A fitted model's guesses for known or invented materials (not calculations):

At the ML-r2SCAN+rVV10 level, MgAl2S2Se2 (P1) shows an electron band mass of 0.36 m_0.
At the ML-r2SCAN+U+rVV10 level, Y4VCl6F (Cm) shows an electron band mass of 2.9 m_0.